Surrogate-model predictions

crystal  method  remark  work of separation [J/m²]
orthorhombic YGe(010) on a tetragonal HfH$_2$(101) substrate  ML-r2SCAN+rVV10  -  2.17
cubic RbGeI$_3$(110) on a tetragonal AlInAs$_2$(112) [zincblende (110)] substrate  ML-r2SCAN+rVV10  -  0.32
cubic ScB$_{12}$(100) on a cubic MgS(100) substrate  ML-r2SCAN+rVV10  this method failed a lab check: work of separation  1.1
tetragonal CoSn$_2$(100) on a fcc Ni(100) substrate  ML-r2SCAN+rVV10  -  2.56